Machine-learning estimates, not calculations

ML-estimated r2SCAN+rVV10 gives a film of hexagonal Co(0001) on NdN(100) (remark: this method failed a lab check: work of separation) a work of separation of 2.01 J/m².
ML-estimated r2SCAN+rVV10 predicts that a film of Rh(110) on InGaSb$_{2}$(100) [zincblende (110)] (remark: this method failed a lab check: work of separation) has a work of separation of 3.3 J/m².
ML-estimated r2SCAN+rVV10 predicts that P21/c Pd7Se2(001) on I4mm BaSrTi2O6(110) [perovskite (100)] (remark: this method failed a lab check: work of separation) has a work of separation of 1.19 J/m².
ML-estimated r2SCAN+rVV10 predicts that P63/mmc Zr(10-11) on Immm Nb3B4(001) has a work of separation of 4.38 J/m².
ML-estimated r2SCAN+rVV10 predicts that a film of ScPd$_{3}$(100) on SnO(001) (remark: this method failed a lab check: work of separation) has a work of separation of 2.07 J/m².
ML-estimated r2SCAN+rVV10 predicts that a film of Pt$_{3}$Te$_{4}$(0001) on SrZn$_{2}$P$_{2}$(0001) (remark: this method failed a lab check: work of separation) has a work of separation of 0.8 J/m².
ML-estimated r2SCAN+rVV10 gives a film of Sc$_{3}$InN(111) on CdBr$_{2}$(0001) (remark: this method failed a lab check: work of separation) a work of separation of 1.58 J/m².
ML-estimated r2SCAN+rVV10 gives a film of HfS$_{3}$(001) on triclinic HfZrO$_{4}$(001) [baddeleyite (001)] a work of separation of 0.32 J/m².
ML-estimated r2SCAN+rVV10 gives Au(001) on LaGaO3(010) (orthorhombic perovskite structure) (remark: this method failed a lab check: a work of adhesion's change between two substrates) a work of separation of 1.5 J/m².
ML-estimated r2SCAN+rVV10 gives a film of ScGe$_{2}$(001) on YB$_{12}$(100) a work of separation of 2.38 J/m².
ML-estimated r2SCAN+rVV10 predicts that a film of Bi$_{2}$GeO$_{5}$(100) on tetragonal HfO$_{2}$(100) has a work of separation of 1.89 J/m².
ML-estimated r2SCAN+rVV10 gives a film of Nb(110) on PrHg(100) a work of separation of 2.68 J/m².
ML-estimated r2SCAN+rVV10 predicts that Fm-3m NdSe(100) on Pm-3n Mo3Ge(110) has a work of separation of 2.47 J/m².
ML-estimated r2SCAN+rVV10 gives a film of LaPd$_{3}$(111) on TbZn(110) a work of separation of 2.46 J/m².
ML-estimated r2SCAN+rVV10 gives a film of RbSmS$_{2}$(0001) on GaSb(111)B a work of separation of 0.57 J/m².
ML-estimated r2SCAN+rVV10 predicts that Fm-3m TbAs(100) on P63/mmc SrCuAs(10-10) (remark: this method failed a lab check: work of separation) has a work of separation of 1.24 J/m².
ML-estimated r2SCAN+rVV10 predicts that a film of Cu$_{3}$Au(111) on InTe(111) has a work of separation of 1.51 J/m².
ML-estimated r2SCAN+rVV10 predicts that a film of YMg(100) on TlBiS$_{2}$(01$\bar{1}$2) (remark: this method failed a lab check: work of separation) has a work of separation of 3.12 J/m².
ML-estimated r2SCAN+rVV10 predicts that a film of InPS$_{4}$(100) on SiSe$_{2}$(110) has a work of separation of 0.16 J/m².
ML-estimated r2SCAN+rVV10 gives a film of ThNi$_{2}$(10$\bar{1}$0) on Zr$_{2}$N$_{2}$S(0001) (remark: this method failed a lab check: work of separation) a work of separation of 2.48 J/m².
ML-estimated r2SCAN+rVV10 gives a film of CaTi$_{2}$O$_{4}$(001) on TbTe(100) a work of separation of 1.06 J/m².
ML-estimated r2SCAN+rVV10 predicts that the SnO2-ended BaSnO$_{3}$(001)/Mo(110) interface (remark: this method failed a lab check: a work of adhesion's change between two substrates) has a work of separation of 2.49 J/m².
ML-estimated r2SCAN+rVV10 predicts that a film of Nb$_{6}$C$_{5}$(11$\bar{1}$) on Au(100) has a work of separation of 3.15 J/m².
ML-estimated r2SCAN+rVV10 predicts that P4/mmm NbRu(101) on P63/mmc Cr2AlC(10-10) has a work of separation of 3.36 J/m².
ML-estimated r2SCAN+rVV10 gives P213 CoSi(100) on Cmc21 BaZnF4(010) (remark: this method failed a lab check: work of separation) a work of separation of 0.47 J/m².
ML-estimated r2SCAN+rVV10 gives the MoSi$_{2}$(101)/Ca(001) interface (remark: this method has passed no lab check, and failed one on pairs that react) a work of separation of 2.23 J/m².
ML-estimated r2SCAN+rVV10 predicts that a film of NbPd$_{3}$(101) on Ta$_{2}$C(10$\bar{1}$0) has a work of separation of 5.43 J/m².
ML-estimated r2SCAN+rVV10 gives I4/m Nb5Te4(110) on P-3m1 SrMg2Bi2(10-11) (remark: this method failed a lab check: work of separation) a work of separation of 0.4 J/m².
ML-estimated r2SCAN+rVV10 gives P21/m ZrTe3(001) on Cmmm Nb5B6(010) a work of separation of 2.38 J/m².
ML-estimated r2SCAN+rVV10 gives a film of CsCuO(100) on BaBr$_{2}$(100) a work of separation of 0.42 J/m².
ML-estimated r2SCAN+rVV10 gives a film of Mg(10$\bar{1}$1) on Ca$_{2}$SnO$_{4}$(010) (remark: this method failed a lab check: work of separation) a work of separation of 3.07 J/m².
ML-estimated r2SCAN+rVV10 gives I-4 Cu2ZnSnSe4(100) on Fd-3m Si(100) a work of separation of 1.76 J/m².